ML-HSE06 + spin-orbit coupling predicts that the In0.5Al0.1875Ga0.3125As/AlP0.75As0.25 heterojunction, strained to AlAs0.5625P0.4375 (001) (remark: this method failed a lab check) has a valence band offset (In0.5Al0.1875Ga0.3125As relative to AlAs0.25P0.75) of 1.01 eV.

ML-HSE06 + spin-orbit coupling predicts that the Ga0.9375Al0.0625As/MgSe0.5625S0.4375 heterojunction, strained to GaAs (001) (remark: this method failed a lab check) has a valence band offset (Al0.0625Ga0.9375As relative to MgS0.4375Se0.5625) of 2.01 eV.